We used a machine-learned model to estimate what the named method would give for every value below; these are not calculations or measurements. Some random noise has been added.

Estimated r2SCAN interfacial segregation energy (energy at the preferred interface site, taking the semiconductor interior as zero) for arsenic on a host lattice site placed at the ScSi (CrB type)-on-SiGe(100) interface (remark: an idealized interface): about -1.53 eV.
Density functional theory with estimated HSE06 puts the attachment energy (one extra neutral interstitial joining a neutral cluster, positive if bound) for an interstitial oxygen atom trapped by the vacancy-dopant cluster BV in Ge at 2.5 eV.
With the estimated HSE06 functional, the binding energy (positive if they attract) (between neutral defects) for B on Hf's site next to interstitial F in HfSiO4 (I41/amd) works out to about 2.7 eV.
For the solute segregation energy (energy with the dopant at its preferred interface site less that with it in the semiconductor) of carbon at an interstitial site at an interface site in the V3Si/Ge(100) stack (remark: an idealized interface), estimated r2SCAN yields about -3.0 eV.
For a defect pair of a Fe substitutional on Be and a Mo substitutional on Be in bromellite (beryllium oxide), we find the estimated HSE06 binding energy for neutral pair from neutral constituents (positive means attraction) to be 2.1 eV.
Our estimated HSE06 estimate of the binding energy Eb (energy released on pairing) for neutral defects for the Na-Na pair (Na_B–Na_i) in h-BN is 5.3 eV.
Density functional theory with estimated r2SCAN puts the impurity-modified work of separation for TiN(001) bonded to ThO2(111) with chlorine at an areal density of 10.6 nm^-2 in between (remark: not checked against measurements) at about 0.38 J/m².
The estimated r²SCAN+rVV10 data give the film-substrate work of separation (including relaxation, with the impurity remaining on the surface where it is more stable) for the Ir(111)/baddeleyite-structured HfO2(111) boundary decorated with oxygen at an areal density of 12.3 nm^-2 (remark: this method failed a lab check: a work of adhesion's change between two substrates) as about 0.6 J/m².
Here the binding energy (positive if they attract) (between neutral defects) for a carbon–tantalum defect pair (C_i–Ta_i) in zinc blende ZnS (F-43m) is given by estimated HSE06 as 4.5 eV.
Property: binding energy (positive if they attract) (between neutral defects); system: P on O's site next to interstitial Mo in cubic Sc2O3 (Ia-3); estimated HSE06 value: 3.38 eV.
